ML estimates for materials that may not exist (not simulated directly).

[ML-r²SCAN] film of MnHf on a-HfSiO4 (remark: a learned potential made the glass): W_sep (unrelaxed) = 2.5 J/m2
[ML-r²SCAN] film of IrMo on a-ZrO2 (remark: a learned potential made the glass): W_sep (unrelaxed) = 3.0 J/m2
[ML-r²SCAN] film of crystalline RuN on a-Al2O3, with 4.5 interfacial O atoms per nm² (remark: a learned potential made the glass): W_sep (unrelaxed) = 2.3 J/m2
[ML-r²SCAN] film of crystalline CuNb on a-SiO2 (remark: a learned potential made the glass): W_sep (unrelaxed) = 1.8 J/m2
[ML-r²SCAN] V3Sn on amorphous HfO2 with 2 O/nm² between them (remark: a learned potential made the glass): W_sep (unrelaxed) = 2.3 J/m2
[ML-r²SCAN] film of Ag3Zn on a-ZrO2 (remark: a learned potential made the glass): W_sep (unrelaxed) = 0.7 J/m2
[ML-r²SCAN] GaOs on amorphous SiO2 (remark: a learned potential made the glass): W_sep (unrelaxed) = 0.2 J/m2
[ML-r²SCAN] film of Pd3Tl on a-HfO2, with 2 interfacial O atoms per nm² (remark: a learned potential made the glass): W_sep (unrelaxed) = 1.8 J/m2
[ML-r²SCAN] AuMn on amorphous Al2O3 with 7 O/nm² between them (remark: a learned potential made the glass): W_sep (unrelaxed) = 2.4 J/m2
[ML-r²SCAN] film of IrSc on a-HfSiO4 (remark: a learned potential made the glass): W_sep (unrelaxed) = 2.6 J/m2
[ML-r²SCAN] CdTc on amorphous ZrO2 with 2 O/nm² between them (remark: a learned potential made the glass): W_sep (unrelaxed) = 1.8 J/m2
[ML-r²SCAN] film of largely disordered Pt3Pb on a-HfO2, with 7 interfacial O atoms per nm² (remark: a learned potential made the glass): W_sep (unrelaxed) = 2.3 J/m2